Formula; Space group; Functional; Optical anisotropy Δn in the long-wavelength limit
OsAsS; Pmc21; ML-r2SCAN shifted to the HSE06 gap; 0.183
SrYNaBr6; P-31c; ML-r2SCAN+rVV10 shifted to the HSE06 gap; 0.0094
C13H12ClNO; P21; ML-r2SCAN+rVV10 shifted to the HSE06 gap; 0.242
PS2; Pc; ML-r2SCAN+rVV10 shifted to the HSE06 gap; 0.30
Bi7Zn7Ba17AsN8; P21/m; ML-r2SCAN+rVV10 shifted to the HSE06 gap; 0.220
Nb4Ti2Ba7O21; I41/amd; ML-r2SCAN shifted to the HSE06 gap; 0.047
FeMnCo2S4; I-4; ML-r2SCAN shifted to the HSE06 gap; 0.066
Ni2Gd2O5; P21/m; ML-r2SCAN+U shifted to the HSE06 gap; 0.086